{"compound": "Dy3Ge11Ni3", "space_group": "Cmmm", "method": "ML-r²SCAN", "ε2 at 2 eV excluding the intraband (Drude) term": 26.9}
{"compound": "Fe2Rh3Sn", "space_group": "Amm2", "method": "ML-r²SCAN", "ε2 at 2 eV excluding the intraband (Drude) term": 26.7}